Q: What does ML-r²SCAN+rVV10 give for amorphous Si52Sm40Zr8 oxynitride with 32% N (remark: a learned potential made the glass)?
A: The ΔE_form is -2.71 eV atom⁻¹.

Q: What does ML-r²SCAN give for Li9Fe6Cu2Hg3 (Amm2)?
A: The plasma frequency is 3.70 eV.

Q: What does ML-r²SCAN give for (Pb,Ti)Ox-inserted amorphous SiO₂/HfO₂ (inserted cations: 50% Pb, 50% Ti) (remark: a learned potential made the glass; this method failed a lab check; the HfO2 is largely crystalline)?
A: The change in threshold voltage is -0.487 V.

Task: estimate the ML model of a dielectric-dependent hybrid + SOC result for the SrSn₀.₅Zr₀.₅O₃–PbSnO₃ heterointerface, coherently strained to (001)-oriented NaTa₀.₂₅Nb₀.₇₅O₃ (remark: this method failed a lab check).
Answer: barrier height for holes going from SrZr₀.₅Sn₀.₅O₃ to PbSnO₃ -1.18 eV